Estimated by a model fitted to DFT

## ZrPtGe(100) [Pnma] covered by Dy(10-10) [P63/mmc]
ML-estimated r2SCAN+rVV10 results
W_sep: 3.4 J m⁻²